These calculated values have been blurred a little, so none is exact

At the approximate r²SCAN level, P_i diffusion in CdTe (cadmium telluride) (charge state -1) (remark: In r2SCAN, at the highest saddle, a mostly filled level lies 0.28 eV above the host's conduction edge, so with that method's gap the defect may not hold this charge there) shows a migration energy (Em) for three-dimensional transport of 0.75 eV.
According to approximate HSE, Hf_i diffusion in bulk 2H-molybdenum disulfide (P6_3/mmc, #194) (charge state 0) (remark: In r2SCAN a form with the displaced host atom further from the guest, or the host further rearranged, lies up to 0.3 eV below the lowest compact form; If the spin changes on the way, to 2 unpaired electrons, the barrier in r2SCAN could be as low as 1.14 eV) has a 2D migration barrier in the (0 0 1) plane of 1.49 eV.
According to approximate HSE, the As_Si-V_C complex in 4H-silicon carbide (P6_3mc, #186) has a pair binding energy for (As_Si–V_C)²⁺ from As_Si¹⁺ + V_C¹⁺ (> 0 is attractive) of 0.73 eV.
According to approximate HSE, N on O's site next to interstitial H in α-quartz GeO2 (P3121) has a pair binding energy for Fermi energy at mid-gap (> 0 is attractive) of 1.81 eV.
According to approximate HSE, the Al_Zr-Si_Zr complex in monoclinic zirconia has a pair binding energy for (Al_Zr–Si_Zr)¹⁻ from Al_Zr¹⁻ + Si_Zr⁰ (> 0 is attractive) of 0.99 eV.
According to approximate HSE, the La_Hf-La_Hf complex in monoclinic hafnium oxide has a pair binding energy for Fermi energy at the conduction band edge (> 0 is attractive) of -0.27 eV.
According to approximate r²SCAN, Ni_i diffusion in rhombohedral lithium tantalate (R3c, #161) (charge state +2, unpaired electrons: 2) has a 2D migration barrier in the (0 0 1) plane of 1.77 eV.
At the approximate r²SCAN level, H_i diffusion in fluorite-type nickel disilicide (Fm-3m, #225) (remark: The final single points moved r2SCAN's barrier by +0.24 eV, so it depends on the k-points, or on which electronic state a run finds) shows a migration energy (Em) for three-dimensional transport of 0.03 eV.
At the approximate HSE level, the V_O-V_O complex in HfSiO4 (hafnium silicate) (I4_1/amd, #141) shows a transition level ε(2-/3-) measured down from the CBM of 0.04 eV.
At the approximate HSE level, the C_O-Mg_Al complex in α-alumina (R-3c, #167) (remark: C_O–Mg_Al(-3) has rearranged away from the named sites) shows a pair binding energy for (C_O–Mg_Al)³⁻ from C_O²⁻ + Mg_Al¹⁻ (> 0 is attractive) of -0.87 eV.
According to approximate r²SCAN, C_i diffusion in bixbyite indium oxide (Ia-3, #206) (charge state +4) has a migration energy (Em) for three-dimensional transport of 1.33 eV.
At the approximate HSE level, the Mg_Hf-Y_Hf complex in ordered Hf0.5Zr0.5O2 (Pc, #7) (ordered alloy phase) (remark: Mg_Hf–Y_Hf can rearrange into a lower defect; the host may rearrange around Mg_Hf(+1); a lower state of Mg_Hf(+1) may be missing) shows a pair binding energy for (Mg_Hf–Y_Hf)⁰ from Mg_Hf¹⁺ + Y_Hf¹⁻ (> 0 is attractive) of 0.94 eV.
According to approximate HSE, the Al_Sn-Al_Sn complex in tetragonal rutile tin dioxide has a transition level ε(1-/2-) measured from the VBM of 1.49 eV.
According to approximate HSE, the S_As-Se_As complex in GaAs (gallium arsenide) has a pair binding energy for Fermi energy at the valence band edge (> 0 is attractive) of -0.74 eV.
At the approximate r²SCAN level, Be_i diffusion in zinc-blende boron arsenide (F-43m, #216) (charge state +2) shows a migration energy (Em) for three-dimensional transport of 1.37 eV.
At the approximate r²SCAN level, Cl_i diffusion in zinc-blende boron nitride (F-43m, #216) (charge state -1) (remark: The final single points moved r2SCAN's barrier by +0.13 eV, so it depends on the k-points, or on which electronic state a run finds; At the highest saddle the closed shell isn't the lowest electronic state; If the spin changes on the way, to 2 unpaired electrons, the barrier in r2SCAN in the smaller cell could be as low as 2.69 eV) shows a migration energy (Em) for three-dimensional transport of 2.8 eV.
At the approximate r²SCAN level, Li_i diffusion in ordered crystalline IGZO (P2/m, #10) (charge state +1) shows an energy barrier for migration along [0 1 0] of 0.68 eV.
At the approximate r²SCAN level, Al migration by the vacancy mechanism in Ti (P63/mmc) (hcp, on Ti's site, paired with a vacancy of Ti) shows a 2D migration barrier in the (0 0 1) plane of 0.91 eV.
At the approximate HSE level, Zr on Ga's site next to interstitial O in β-Ga2O3 (C2/m) shows a pair binding energy for (Zr_Ga–O_i)¹⁺ from Zr_Ga¹⁺ + O_i⁰ (> 0 is attractive) of 0.21 eV.
At the approximate HSE level, the N_Si-Ni_i complex in Si (silicon) (remark: the host may rearrange around N_Si–Ni_i(-1)) shows a pair binding energy for (N_Si–Ni_i)¹⁻ from N_Si¹⁻ + Ni_i⁰ (> 0 is attractive) of 1.05 eV.
According to approximate r²SCAN, In_i diffusion in orthorhombic disilicon dinitride oxide (Cmc2_1, #36) (charge state +1) has an energy barrier for migration along [0 0 1] of 0.61 eV.
At the approximate HSE level, the C_O-F_i complex in quartz (silica) (P3_221, #154) (remark: C_O–F_i(-3) can rearrange into a lower defect; C_O–F_i(-3) may not be converged; C_O–F_i can rearrange into a lower defect) shows a transition level ε(1-/3-) measured down from the CBM of 1.53 eV.
At the approximate HSE level, the V_Ge-F_i complex in Ge (germanium) shows a transition level ε(1-/2-) measured from the VBM of 0.96 eV.
At the approximate r²SCAN level, Cl_i diffusion in garnet YAG (Ia-3d, #230) (charge state -1) (remark: In r2SCAN a form with the displaced host atom further from the guest, or the host further rearranged, lies up to 0.7 eV below the lowest compact form) shows an energy barrier for migration along [1 -1 1] of 1.09 eV.